Estimates from a network trained on simulations for known or invented materials.

Q: What does ML-r2SCAN+rVV10 give for Sb$_{69}$Te$_{14}$S$_{13}$As$_{4}$ glass (remark: a learned potential made the glass)?
A: The density is 5.74 g cm⁻³.

Task: estimate the ML-r2SCAN+rVV10 result for Fm-3m NdTe(100) on P4/nmm ZrSiS(001) (remark: this method failed a lab check).
Answer: interface separation energy 0.92 J/m2

Task: estimate the ML-r2SCAN+rVV10 with HSE06 band edges result for Os(0001) on CeO2(111) (fluorite structure).
Answer: electron Schottky barrier 0.83 eV

Task: estimate the ML-r2SCAN+rVV10 result for Cd$_{2}$AlK$_{3}$As$_{2}$Br$_{16}$ (P$\bar{1}$, No. 2) (remark: without LO-TO splitting).
Answer: highest optical phonon frequency at Γ 330 cm⁻¹